Machine-learning estimates (not simulated directly)

crystal	symmetry	case	theory	ionisation energy [eV]
Cs3Fr2BiAs2	Cmce	(001) surface	ML-r2SCAN+rVV10	1.69
Gd$_{10}$O$_{10}$TeSe$_{4}$	P-1	(001) surface	ML-r2SCAN	5.43
calcium uranate	Fd-3m	(111) surface	ML-r2SCAN	6.50
TeCl	C2/m	(100) surface	ML-r2SCAN	6.40
Li$_{3}$SiS	R-3m	(01-12) surface	ML-r2SCAN+rVV10	2.90
Ca5ZnO6	C2	(100) surface	ML-r2SCAN	4.30
intermetallic BaCaSn	Pnma	(211) surface	ML-r2SCAN	2.81
aluminum tungsten oxide (AlWO$_{4}$)	I4$_{1}$md	(101) surface	ML-r2SCAN	5.51
iron aluminum vanadium oxide (FeAl$_{2}$V$_{3}$O$_{12}$)	I-4	(100) surface	ML-r2SCAN	7.89
AlGe$_{3}$N$_{5}$	P6$_{3}$mc	(21-30) surface	ML-r2SCAN	5.63
potassium yttrium bismuth sulfide (K$_{3}$Y$_{2}$BiS$_{6}$)	C2/m	(131) surface	ML-r2SCAN+rVV10	4.95
potassium bismuth oxide (KBiO$_{2}$)	R-3m	(01-12) surface	ML-r2SCAN	3.79